Rough figures, taken from calculations and perturbed at random

crystal & case & functional & remark & result \\
\hline
cubic diamond (C) & complex of Be substituting for C and H at an interstitial site at nearest-neighbour separation & approximate HSE06 & - & charge-neutral pair binding energy 4.09 eV \\
2H-MoS2 & F_S substitutional defect and one F atom in place of a host S atom on neighbouring sites & approximate HSE06 & F_S–F_S(+2) has its parts in two layers & binding energy (positive if they attract) (Fermi level at the valence band's top) 0.18 eV \\